Estimated by a model fitted to DFT

ML-r2SCAN+rVV10 predicts that Co(0001)/FeB-structured HfSi(111) (remark: this method has passed no lab check, and failed one on pairs that react) has a work of separation of 3.64 J/m².

ML-r2SCAN+rVV10 gives Pnma IrSi(101) on I-42d CuGaS2(110) (remark: this method failed a lab check: work of separation) a work of separation of 1.23 J/m².

ML-r2SCAN+rVV10 gives a film of Cd(0001) (P6<sub>3</sub>/mmc) on TiSi<sub>2</sub>(010) (Cmcm) a work of separation of 1.84 J/m².

ML-r2SCAN+rVV10 gives a film of NdCd(100) (Pm-3m) on Pt<sub>3</sub>Si(110) (C2/m) a work of separation of 3.97 J/m².

ML-r2SCAN+rVV10 predicts that a film of PrH<sub>2</sub>(110) (Fm-3m) on Nb<sub>3</sub>Se<sub>4</sub>(10-10) (P6<sub>3</sub>/m) has a work of separation of 1.42 J/m².

ML-r2SCAN+rVV10 predicts that Fd-3m PrPt2(110) on Pm-3m CuAu3(110) has a work of separation of 3.22 J/m².

ML-r2SCAN+rVV10 gives P212121 BaSiO3(001) on Fm-3m NaCl(100) a work of separation of 0.36 J/m².

ML-r2SCAN+rVV10 gives a film of Tm(0001) (P6<sub>3</sub>/mmc) on Ge<sub>2</sub>Sb<sub>2</sub>Te<sub>5</sub>(0001) (P-3m1) (remark: this method failed a lab check: work of separation) a work of separation of 2.06 J/m².

ML-r2SCAN+rVV10 gives a film of RuO<sub>2</sub>(100) (P4<sub>2</sub>/mnm) on TiW(100) (Fd-3m) [bcc (100)] a work of separation of 5.56 J/m².

ML-r2SCAN+rVV10 gives Ru7B3(0001)/RbLaS2(0001) (remark: this method failed a lab check: work of separation) a work of separation of 0.44 J/m².

ML-r2SCAN+rVV10 predicts that K2PtCl4(001)/monoclinic HfZrO4(001) [ferroelectric hafnia (100)] has a work of separation of 0.31 J/m².

ML-r2SCAN+rVV10 gives a film of Nb<sub>5</sub>Te<sub>4</sub>(100) (I4/m) on Cu(100) (Fm-3m) a work of separation of 0.91 J/m².

ML-r2SCAN+rVV10 gives a film of Cr<sub>2</sub>O<sub>3</sub>(0001) (R-3c) on LiOH(001) (P4/nmm) a work of separation of 0.97 J/m².

ML-r2SCAN+rVV10 gives a film of Nb<sub>3</sub>Sn(111) (Pm-3n) on WSi<sub>2</sub>(110) (I4/mmm) a work of separation of 3.98 J/m².

ML-r2SCAN+rVV10 predicts that P63/mmc Ti2GaC(0001) on Immm V3B4(001) has a work of separation of 4.49 J/m².

ML-r2SCAN+rVV10 predicts that a film of DyH<sub>2</sub>(111) (Fm-3m) on Cs<sub>2</sub>HgO<sub>2</sub>(001) (I4/mmm) (remark: this method failed a lab check: work of separation) has a work of separation of 0.43 J/m².